Estimates, from a fitted model

# ML-estimated band gap [electronvolts]; ML-estimated volume per atom [Å³ per atom]; ML-estimated bulk modulus B [GPa]; ML-estimated formation enthalpy [eV per atom]; ML-estimated Debye θ [K]
InAs0.99Si0.01: 0.44 28 59 -0.29 243
La15B8As25: 0.68 23 76 -1.0 284
K3Fe(CaO3)2: 1.50 15.1 71 -2.2 393
VCd2As3: 0.50 23 61 -0.22 211
In0.8Sn0.2Se (Fm-3m): 0.76 26 47.5 -0.53 183
Cs2SnBr1.1Cl4.9: 4.15 32 10.5 -1.8 128
CsYS2: 3.89 29 46.1 -2.2 268
SiAg2HgS4: 2.20 22 58 -0.42 208
RbTiIO5: 3.15 16.3 48.0 -1.9 307
SrHf0.57Ti0.43O3: 3.56 12.9 157 -3.6 485
PrHCl2: 5.15 22 38.6 -2.1 243
Pd0.25Be0.75I2: 2.38 34 14.5 -0.59 126
PInS3 (P21/c): 2.43 23 28.5 -0.50 211
RbSe4Tb: 1.69 29 35.7 -1.3 203
Cu0.78In0.46Ga0.54Se2: 1.30 23 55 -0.58 237
Al0.1B0.9: 1.81 7.8 195 -0.08 1104
K0.301Sr0.998Ce0.001P1.7O4: 5.66 15.5 42.8 -2.7 353
EuLuAgSe3 (Cmcm): 1.78 25 52 -1.7 197
Sr2BaWO6: 3.67 15.4 108 -3.0 325
NaBiS0.08Se1.92: 0.66 27 37.5 -0.72 204
C4.8Ge7.2H3BO12Ru4: 2.95 15.2 34.8 -1.0 292
Ga2Fe: 0.34 13.7 125 -0.16 401
Ce0.5Gd0.5O2: 3.16 13.3 190 -3.8 428
Mn3Fe2H6O12: 1.68 8.7 101 -1.5 545
Sr2DyNbO6 (P2_1/c): 3.83 14.1 141 -3.4 448
BaGa2Te4: 1.41 35 24.1 -0.9 167
Ba2NiBr2O2: 2.69 22 44.2 -2.3 215
KAg2PSe4: 2.15 26 34.2 -0.45 169
SrICl: 5.86 32 30.7 -2.4 182
HfH10Br3NO4 (P-1): 4.62 12.7 19.6 -1.2 234
SrHgGeS4: 3.01 25 40.7 -1.0 221
Ca2InAsO6: 4.22 12.0 152 -2.5 527